ML estimates for materials that may not exist (not simulated directly).

Q: What does ML-DFT-r2SCAN give for orthorhombic Sr₇Mg₅ZrGa₂Ag₄ [Amm2]?
A: The absorption of a small sphere in water (700 to 1350 nm) is 5.6 μm²/μm³.